Crystal & Symmetry & Method & Result \\
\hline
Hf8Ta2Ga2RhAu & I4/mmm & ML-r2SCAN & ε2^inter(5 eV) 10 \\
V4MoSe9Te & R3m & ML-r2SCAN+rVV10 & elastic stiffness constant C11 137 GPa \\